Estimates from a network trained on simulations for known or invented materials (not first-principles results).

## CuIr5Y6 (Immm)
ML-r²SCAN results
universal anisotropy index A^U: 0.159